Surrogate-model predictions

| crystal | space group | system | functional | remark | result |
|---|---|---|---|---|---|
| baddeleyite-type HfO2 | - | complex of Si substituting for O and a V_O vacancy | surrogate HSE06 | - | energy lowering upon pairing, Si_O(-2) + v_O(+1) → Si_O–v_O(-1) 1.66 eV |
| wurtzite AlN | P63mc | Ge_Al-Na_Al complex | ML-estimated HSE06 | shallow levels aren't counted | distance of the +2/+1 level below the conduction band 5.57 eV |
| 4H-SiC | - | complex of a P_Si substitution and a copper atom at an interstitial site | estimated HSE06 | - | binding energy evaluated at the conduction band's bottom 0.84 eV |
| ZrO2 | P21/c | Co migration by the interstitial mechanism, monoclinic, charge +3 | ML-predicted HSE06 | - | diffusion barrier 3.43 eV |
| hexagonal GaN | - | S_N-O_i pair | surrogate HSE06 | - | stabilization energy of the pair in S_N(+1) + O_i(0) → S_N–O_i(+1) -0.02 eV |
| CuAu-type InGaAs2 | - | nearest-neighbor pair of interstitial N and Mg in place of one Ga atom, an ordered alloy | ML-estimated HSE06 | - | binding energy for Mg_Ga(-1) + N_i(+1) → Mg_Ga–N_i(0) 0.75 eV |
| orthorhombic YF3 | - | Ta_int carrying total charge +2 | ML-predicted r2SCAN | - | migration barrier 1.93 eV |
| ceria (CeO2) | Fm-3m | boron substituting for cerium paired with a Se_O substitution | surrogate HSE06 | - | fixed-charge binding energy (q = +5) 3.65 eV |
| bixbyite Sc2O3 | - | interstitial N atom directly beside Te substituting for O | ML-HSE06 | shallow levels aren't counted | thermodynamic +4/+3 level above the valence band 0.92 eV |
| alpha-Al2O3 | - | N on O's site next to P on O's site | ML-predicted HSE06 | - | binding energy of the pair in charge state 0 1.66 eV |
| β-Si3N4 | - | titanium on the silicon site next to zirconium substituting for silicon | surrogate HSE06 | shallow levels aren't counted | 0/-1 level, VBM-referenced 3.48 eV |
| β-Ga2O3 | - | Ga_i-Li_i complex | ML-estimated HSE06 | shallow levels aren't counted | thermodynamic +4/+2 level above the valence band 3.21 eV |